Values estimated by a neural network for known or invented materials (not simulated directly).

Within ML-r2SCAN+U, Li2MgCdCo4F16 (space group Cmmm) is found to have an energy separation to the next valence band of the same spin of 0.020 eV. Within ML-r2SCAN+U, the strontium calcium cobalt oxide Sr2CaCo2O6 (space group R-3m) is found to have an energy separation to the next valence band of the same spin of 0.030 eV. Within ML-r2SCAN+U, Ni2Ge3O8 (space group Cmce) is found to have an energy separation to the next valence band of the same spin of 0.007 eV. Within ML-r2SCAN+U, the zirconium vanadium oxide ZrV3O9 (space group P21) is found to have an energy separation to the next valence band of the same spin of 0.006 eV. Within ML-r2SCAN, the barium iridium hafnium oxide Ba3Ir2HfO9 (space group P63/mmc) is found to have an energy separation to the next valence band of the same spin of 0.002 eV. Within ML-r2SCAN+U, EuCr(BF4)F2 (space group P1) is found to have an energy separation to the next valence band of the same spin of 0.098 eV. the magnesium iron chromium selenide MgFeCr4Se8 (space group F-43m) was studied in ML-r2SCAN, where its energy separation to the next valence band of the same spin equals 0.057 eV. Cu2FeAlO4 (space group P-3m1) was studied in ML-r2SCAN+U, where its energy separation to the next valence band of the same spin equals 0.000 eV. Y2CrBiO8 (space group Cmmm) was studied in ML-r2SCAN+U, where its energy separation to the next valence band of the same spin equals 0.283 eV. Within ML-r2SCAN+U, the radium cobalt vanadium oxide RaCo2V2O8 (space group R-3) is found to have an energy separation to the next valence band of the same spin of 0.025 eV. Within ML-r2SCAN+U, the magnesium iron sulfide MgFe2S4 (space group Cmcm) is found to have an energy separation to the next valence band of the same spin of 0.041 eV. Within ML-r2SCAN+rVV10, KCeS2 (space group R-3m) is found to have an energy separation to the next valence band of the same spin of 1.823 eV. the manganese chromium fluoride Mn4CrF10 (space group R-3m) was studied in ML-r2SCAN+U, where its energy separation to the next valence band of the same spin equals 0.502 eV. the silver vanadium fluoride Ag2VF5 (space group C2/c) was studied in ML-r2SCAN+U, where its energy separation to the next valence band of the same spin equals 0.011 eV. Within ML-r2SCAN+U+rVV10, the plutonium nickel bromide PuNiBr6 (space group P-31m) is found to have an energy separation to the next valence band of the same spin of 0.038 eV. Within ML-r2SCAN, the barium strontium iridium oxide Ba3SrIrO6 (space group R-3c) is found to have an energy separation to the next valence band of the same spin of 0.008 eV.